Machine-learning estimates, not calculations

Crystal	Method	Remark	Result
KCl(110) (rock salt structure)–TiAl(101) interface	estimated r2SCAN+rVV10	this method failed a lab check: a work of adhesion's change between two substrates	interfacial cleavage energy 0.56 J m⁻²
Os(10-11) [P63/mmc] with an Ag(100) [Fm-3m] overlayer	estimated r2SCAN+rVV10	-	work of separation (WoS) 3.24 J m⁻²